Estimated by a model fitted to DFT

Compound; Method; Remark; W_sep [J/m^2]
Pnnm FeP2(101) on P4/nmm PbClF(001); ML-predicted r2SCAN+rVV10; -; 0.68
KF(100) with a CoAl2O4(100) overlayer; ML-predicted r2SCAN+rVV10; -; 0.97
AlGaAs2(001) [zincblende (100)] with an AlInAs2(001) [zincblende (100)] overlayer; ML-predicted r2SCAN+rVV10; -; 1.1
R-3m HgIn(01-12) on I-42d SiO2(101); ML-predicted r2SCAN+rVV10; this method failed a lab check: work of separation; 1.52
Bi2Se3(0001) with a Cu2SnTe3(010) overlayer; ML-predicted r2SCAN+rVV10; this method failed a lab check: work of separation; 0.21
R-3m As(0001) on F-43m GaP(111)B; ML-predicted r2SCAN+rVV10; this method failed a lab check: work of separation; 0.6
P42/mnm RuO2(100) on I4/mmm NbGa3(001); ML-predicted r2SCAN+rVV10; -; 3.05
TiO2(101) (I4_1/amd) with an YCo5(10-10) overlayer; ML-predicted r2SCAN+rVV10; this method failed a lab check: work of separation; 2.23
Bi(01-12) with a Pt3Ge(101) overlayer; ML-predicted r2SCAN+rVV10; -; 1.76
NdPt2(110) with a SrHg(100) overlayer; ML-predicted r2SCAN+rVV10; -; 2.38
Fm-3m CoSi2(110) on Cmce P(010); ML-predicted r2SCAN+rVV10; this method failed a lab check: work of separation; 1.13
Pmmn CuTe(001) on P63/mmc Ti(10-11); ML-predicted r2SCAN+rVV10; -; 2.22
MnGa(001) with a Pt(111) overlayer; ML-predicted r2SCAN+rVV10; -; 5.26
P-3m1 SrMg2As2(0001) on Cc Cu2SiS3(010); ML-predicted r2SCAN+rVV10; -; 0.85
Co2AlSi2(11-20) with a Pt2Si3(0001) overlayer; ML-predicted r2SCAN+rVV10; -; 2.73
P4/mmm Ba2Nb5O9(001) on Fm-3m SrCl2(110); ML-predicted r2SCAN+rVV10; this method failed a lab check: work of separation; 0.7
Im-3m Cr(100) on P42/mnm MoO2(101); ML-predicted r2SCAN+rVV10; -; 2.69
PrScO3(100) with a trigonal Si3N4(10-10) overlayer; ML-predicted r2SCAN+rVV10; -; 3.11
OsAl2(001) with a CrO2(100) overlayer; ML-predicted r2SCAN+rVV10; this method failed a lab check: work of separation; 2.91
BiGaO3(001) with a LaZn(110) overlayer; ML-predicted r2SCAN+rVV10; this method failed a lab check: work of separation; 2.35
I4/mmm Li2CN2(100) on I41/amd ThCl4(101); ML-predicted r2SCAN+rVV10; -; 0.33
BaAg2(011) with an AuSn4(010) overlayer; ML-predicted r2SCAN+rVV10; -; 1.15
Pd3Te2(110) with a Ni3B(001) overlayer; ML-predicted r2SCAN+rVV10; -; 2.88
P63/mmc Dy(10-11) on Pm-3m LiTl(100); ML-predicted r2SCAN+rVV10; -; 2.14